ML estimates for known or invented materials (not first-principles results):

Formula & Space group & System & Theory & Remark & Result \\
\hline
amorphous Ge42Ti26Te18Hf14 oxide & - & - & ML-r²SCAN+rVV10 & a learned potential made the glass & formation energy E$_f$ -2.3 eV/atom \\
amorphous Ge29As17Se54 & - & - & ML-r2SCAN & a learned potential made the glass & static relative permittivity 11 \\
Rb2AgCu & Cmcm & - & ML-r2SCAN & - & Drude plasma frequency calculated with r2SCAN 2.3 eV \\
Cu$_2$InGaTe$_4$ (copper indium gallium telluride) & I$\bar{4}$2m & - & ML-r²SCAN+rVV10 & - & electron effective mass m* 0.13 mₑ \\
β-Ga$_{0.5}$Al$_{1.5}$O$_3$/β-Ga$_{1.25}$Al$_{0.75}$O$_3$, (010) orientation, at the in-plane lattice constant of β-In$_{0.25}$Ga$_{1.75}$O$_3$ & - & - & an ML model of a dielectric-dependent hybrid with spin–orbit coupling & this method failed a lab check & VBM of β-Al$_{1.5}$Ga$_{0.5}$O$_3$ relative to β-Al$_{0.75}$Ga$_{1.25}$O$_3$ -0.2 eV \\
ScTaN$_2$ (scandium tantalum nitride) & R$\bar{3}$m & - & ML-r2SCAN & - & G-modulus 176 GPa \\
Co$_{10}$Be$_{11}$Ge$_5$ (cobalt beryllium germanide) & P4/mmm & - & ML-r²SCAN, quasi-harmonic to first order & - & r2SCAN-calculated average linear thermal expansivity at T = 300 K 10 ppm/°C \\
ZrO$_2$-HfO$_2$-Sc$_2$O$_3$ glass (36 mol% HfO$_2$ and 16.3 mol% Sc$_2$O$_3$, balance ZrO$_2$) & - & - & ML-r²SCAN with HSE06's shift & a learned potential made the glass; this method failed a lab check & predicted E$_g$ (Tauc) 5.2 eV \\
BaYAgSe2S & Cmcm & - & ML-r2SCAN & without LO-TO splitting & highest Γ-point phonon frequency 251 1/cm \\
Ca$_2$Ba$_2$TeAsP & I$\bar{4}$2d & phosphorus-on-calcium antisite defect & ML-HSE06 & further charges may be stable & acceptor ionization energy (0/1-) 1.1 eV \\
HfAlBO$_5$ & C2/m & - & ML-r2SCAN & without LO-TO splitting & highest Γ-point phonon frequency 1064 1/cm \\
tetragonal Nb$_5$Se$_4$(110)/hexagonal MoS$_2$(0001) stack & - & - & ML-r²SCAN+rVV10 & this method failed a lab check & W$_{sep}$ 0.5 J m-2 \\